orthorhombic Ca3Mg9P46 [Ccce, no. 68] was studied in ML-r²SCAN with spin–orbit coupling, where its spin-splitting coefficient αVB equals 0.0000 eV Å.

tetragonal H2IMgNa [P4/mmm, no. 123] was studied in ML-r²SCAN with spin–orbit coupling, where its spin-splitting coefficient αVB equals 0.0000 eV Å.

tetragonal Ag5Al6Li5S20Y4 [I-4, no. 82] was studied in ML-r²SCAN with spin–orbit coupling, where its spin-splitting coefficient αVB equals 0.0791 eV Å.

monoclinic ClFMg [P2_1/m, no. 11] was studied in ML-r²SCAN with spin–orbit coupling, where its spin-splitting coefficient αVB equals 0.0000 eV Å.